Machine-learning estimates for known or invented materials.

## LaRu2 (100)/NaCl (100), coincidence cell 2
ML-r2SCAN+rVV10 with HSE06 band edges results
remark: this method failed a lab check
Ec − EF at the interface: 1.6 eV

## amorphous Al24Si15Te61
ML-DFT-r2SCAN results
remark: a learned potential made the glass
ε(0): 11

## amorphous 39.7SnO2–32.1ZnO–16In2O3–12.2B2O3 (mol%)
ML-r2SCAN+rVV10 results
remark: a learned potential made the glass
mass density: 5.9 g/cm3

## Pd2LaAs2 (#129)
ML-DFT-r2SCAN results
heat of formation: -1.0 eV atom⁻¹

## strontium gallium tantalate (#87), Mg-on-Ga substitution, at the allowed chemical potentials that minimize its formation energy
ML-r2SCAN with HSE06 band edges results
remark: further charges may be stable
defect formation energy at mid-gap: -0.9 eV

## HoNiSb (110) grown on Zr (0001)
ML-r2SCAN+rVV10 results
remark: this method failed a lab check
interfacial work of separation: 2.9 J/m^2

## lanthanum dioxymonocyanamide (110) surface (#64), from the bulk band edges
ML-DFT-r2SCAN results
ionisation energy: 5.5 eV

## RbCuCdSe2 (Cmme), N on Se's site, in the growth that favours it most
ML-r2SCAN with HSE06 band edges results
remark: further charges may be stable
defect formation energy at mid-gap: 3.4 eV

## FeCo (110)/Li3Sb (100), coincidence cell 4
ML-r2SCAN+rVV10 with HSE06 band edges results
remark: this method failed a lab check
Ec − EF at the interface: 0.6 eV

## ScYH2Br4 (#187)
ML-DFT-HSE06 results
electronic dielectric constant: 4.2

## TeO3 (01-12) grown on AlGa3N4 (010) [wurtzite (11-20)]
ML-r2SCAN+rVV10 results
remark: this method failed a lab check
interfacial work of separation: 2.4 J/m^2

## 1L WS2–a-Hf0.8Si0.2O1.22N0.52 interface
ML-r2SCAN with hybrid band edges results
remark: a learned potential made the glass; this method failed a lab check
ΔEc (Hf0.8Si0.2O1.22N0.52 relative to WS2): 1.6 eV